Surrogate-model predictions

| crystal | symmetry | case | theory | result |
|---|---|---|---|---|
| polar orthorhombic HfO2 | - | complex of a Na_Hf substitution and a C atom at an interstitial site | ML-HSE06 | Fermi-level-dependent binding energy at the host's own trapped hole's level 0.92 eV |
| wurtzite GaN | P63mc | V_Ga-Cl_i complex | surrogate HSE06 | binding energy (positive if they attract) (Fermi level at the valence band's top) 2.33 eV |
| 4H-SiC | - | S occupying one C site and a single Mg atom replacing Si side by side | ML-HSE06 | binding energy (positive if they attract) (Mg_Si(-1) + S_C(+2) → Mg_Si–S_C(+1)) 1.86 eV |